Surrogate-model predictions

With ML-predicted HSE06, we obtain for a single F interstitial in the first coordination shell of the Cr_i defect in rutile TiO2 a complex binding energy for total charge -1 of 0.26 eV. With estimated HSE06, we obtain for a Nb_Mo substitution next to a Mo vacancy in 2H-MoS2 (P63/mmc) a binding energy (positive if they attract) (between neutral defects) of 0.34 eV. Calculations on the Ga_B-V_N complex in cubic BN with ML-HSE06 yield a pair binding energy for a Fermi level at the valence band's top of 1.36 eV. Calculations on As at an O site paired with substitutional Ga on the Sc sublattice in bixbyite Sc2O3 with ML-predicted HSE06 yield a neutral binding energy of 1.06 eV. Calculations on the Zn_Si-F_i complex in 4H-SiC (P63mc) with ML-HSE06 yield a binding energy for Zn_Si(-2) + F_i(-1) → Zn_Si–F_i(-3) of -0.76 eV. Calculations on Sc on the Si sublattice paired with substitutional Hf on the Si site at nearest-neighbour distance in α-quartz SiO2 with ML-estimated HSE06 yield a binding energy (positive if they attract) (between neutral defects) of 0.34 eV. With ML-HSE06, we obtain for a Cu interstitial beside Ga replacing a P atom in ZB InP a binding energy at E_F = mid-gap of 0.55 eV. With surrogate HSE06, we obtain for a complex of one Si atom in place of a host Ge atom and the Ti-on-Ge substitution at nearest-neighbour separation in quartz-type GeO2 a complex binding energy, Si_Ge(0) + Ti_Ge(0) → Si_Ge–Ti_Ge(0) of 0.01 eV. With ML-HSE06, we obtain for Ca occupying one Al site as a nearest neighbour of As on the N sublattice in w-AlN a binding energy of the +4 complex of 2.55 eV. With ML-predicted HSE06, we obtain for the W_Hf-W_Hf complex in HfO2 (Pca21) a binding energy (positive if they attract) (W_Hf(-3) + W_Hf(-3) → W_Hf–W_Hf(-6)) of -0.42 eV. With ML-HSE06, we obtain for a complex of the Al_Hf substitutional defect and the Hf monovacancy at nearest-neighbour separation in HfZrO4 (Pc) (an ordered alloy) a fixed-charge binding energy for Al_Hf(-1) + v_Hf(0) → Al_Hf–v_Hf(-1) of 0.96 eV. Calculations on the first-neighbour pair formed by the Sc_Ga substitutional defect and La at a site normally held by Ga in wurtzite GaN with estimated HSE06 yield a binding energy when E_F lies at mid-gap of 0.03 eV. Calculations on As on In's site next to F on O's site in bixbyite In2O3 with ML-estimated HSE06 yield a stabilization energy of the pair in As_In(+2) + F_O(+1) → As_In–F_O(+3) of -0.43 eV. Calculations on one Ta atom in place of a host Be atom as a nearest neighbour of a single N interstitial in bromellite (BeO) with surrogate HSE06 yield a binding energy (attraction positive) for Ta_Be(+3) + N_i(+2) → Ta_Be–N_i(+5) of -3.47 eV. Calculations on K substituting for Ga paired with Y in place of one Ga atom in β-Ga2O3 (C2/m) with estimated HSE06 yield an energy released by the reaction K_Ga(+1) + Y_Ga(0) → K_Ga–Y_Ga(+1) of 0.26 eV. Calculations on the Mg_Cu-W_Cu pair in cuprite (Cu2O) with ML-predicted HSE06 yield a stabilization energy of the pair in Mg_Cu(+1) + W_Cu(+1) → Mg_Cu–W_Cu(+2) of -0.29 eV. Calculations on the nearest-neighbour pair of the Cl_O substitutional defect and S substituting for O in corundum (Al2O3) with ML-HSE06 yield a fixed-charge binding energy for Cl_O(+1) + S_O(+1) → Cl_O–S_O(+2) of 0.12 eV. Calculations on Hf on Si's site next to Te on O's site in zircon (ZrSiO4) with ML-HSE06 yield a binding energy, neutral complex from neutral partners of 0.25 eV. Calculations on a nearest-neighbor pair of substitutional magnesium on the gallium sublattice and substitutional iron on the gallium sublattice in zinc-blende GaAs (F-43m) with ML-HSE06 yield a pair binding energy for a Fermi level at the valence band's top of 0.2 eV. With ML-HSE06, we obtain for Fe on Zn's site next to Ga on Zn's site in zincite (ZnO) a binding energy when E_F lies at the conduction band's bottom of 0.02 eV. Calculations on the Ba-on-Si substitution in the first coordination shell of the B-on-Si substitution in Si2N2O (Cmc21) with surrogate HSE06 yield a Fermi-level-dependent binding energy at the conduction band's bottom of -0.72 eV. Calculations on C on Si's site next to Mo on Si's site in silicon with ML-estimated HSE06 yield an energy gain upon C_Si(0) + Mo_Si(+1) → C_Si–Mo_Si(+1) of 0.29 eV. With ML-predicted HSE06, we obtain for a single F atom replacing As in the first coordination shell of the H_i defect in cubic BAs (F-43m) a fixed-charge binding energy (q = -1) of 2.21 eV. Calculations on a nearest-neighbor pair of substitutional Ta on the Y sublattice and a Ca_Y substitution in cubic Y2O3 (Ia-3) with estimated HSE06 yield a stabilization energy of the pair in Ca_Y(-1) + Ta_Y(+1) → Ca_Y–Ta_Y(0) of 0.43 eV.